Estimates for ideal, clean interfaces

Formula, Functional, Remark, Work of separation [J/m2]
P-3m1 PtSe2(0001) on P63/mmc Zr(10-10), ML-estimated r2SCAN+rVV10, -, 2.44
P63/mmc NbSe2(0001) on Immm K2PtS2(011), ML-estimated r2SCAN+rVV10, this method failed a lab check: work of separation, 0.5
Pnma SrH2 (100)/F-43m ZnSe (110) stack, ML-estimated r2SCAN+rVV10, -, 1.02
P4/nmm Ta2Se(001) on Pnna GeAsSe(001), ML-estimated r2SCAN+rVV10, this method failed a lab check: work of separation, 0.35
Fm-3m YP (100)/Pm-3m NdHg (100) stack, ML-estimated r2SCAN+rVV10, -, 1.51
Fm-3m Rh2P (111)/Fd-3m MgCu2 (100) stack, ML-estimated r2SCAN+rVV10, -, 2.69
Pm-3n Nb3Te (100)/Pm-3n Nb3Ge (100) stack, ML-estimated r2SCAN+rVV10, -, 4.79
I222 Ag2BaSnSe4(001) on Pnma Cd2GeAs4(001), ML-estimated r2SCAN+rVV10, -, 0.55
Pm-3m TiRe (111)/Ccce AuSn4 (001) stack, ML-estimated r2SCAN+rVV10, -, 3.44
R-3m Y2C (0001)/P4/mmm TiAl (001) stack, ML-estimated r2SCAN+rVV10, -, 2.72
Fm-3m PbTe(110) on P213 FeSi(100), ML-estimated r2SCAN+rVV10, -, 1.52
Fm-3m NbN (100)/Pbca HfO2 (001) stack, ML-estimated r2SCAN+rVV10, this method failed a lab check: work of separation, 1.79
P42/nmc ZrO2(100) on R-3m Sr3P2O8(0001), ML-estimated r2SCAN+rVV10, -, 1.04
Pnma IrSi (011)/I-42d CuInSe2 (101) stack, ML-estimated r2SCAN+rVV10, this method failed a lab check: work of separation, 1.35
F-43m GaP (110)/P-1 CaGe2O5 (010) stack, ML-estimated r2SCAN+rVV10, -, 0.63
P6_3/mmc ZrNi3 (10-10)/Fddd TiGe2 (010) stack, ML-estimated r2SCAN+rVV10, -, 3.44
Fm-3m ZrB12 (100)/Fm-3m NdSe (100) stack, ML-estimated r2SCAN+rVV10, -, 2.12
I4/mmm TiGa3(001) on P63/mmc Ti(0001), ML-estimated r2SCAN+rVV10, -, 4.18
P4_2/mbc SeO2 (100)/Fm-3m RbH (100) stack, ML-estimated r2SCAN+rVV10, -, 0.63
Pnma Ni3B (001)/P2_13 PtAl (110) stack, ML-estimated r2SCAN+rVV10, -, 3.73
I4/mmm Bi2O2Se (103)/R-3m RbLaSe2 (0001) stack, ML-estimated r2SCAN+rVV10, -, 0.24
R-3m PdCoO2 (01-12)/I4/mmm Tb2O2Te (103) stack, ML-estimated r2SCAN+rVV10, this method failed a lab check: work of separation, 1.52
Pm-3n V3Sn(110) on I4/mcm W5Si3(110), ML-estimated r2SCAN+rVV10, -, 5.65
Fm-3m MgO (100)/R-3m AgScO2 (01-12) stack, ML-estimated r2SCAN+rVV10, -, 0.85